Estimates, from a fitted model

ML-estimated fundamental gap [eV]
Pr$_{3}$B(SO)$_{3}$ is 2.50
AgSb$_{0.3}$Tb$_{0.7}$Se$_{2}$ is 1.31
SrZn$_{3}$Pt$_{4}$O$_{12}$ is 1.68
RbPRuSe$_{4}$ is 1.49
AgAs$_{2}$O$_{6}$Tl is 2.97
Zn10SnAs2P6 is 1.09
Ca0.4Fe0.6I2 (space group P-3m1) is 3.73
Zn$_{0.17}$Cd$_{0.83}$Te is 1.61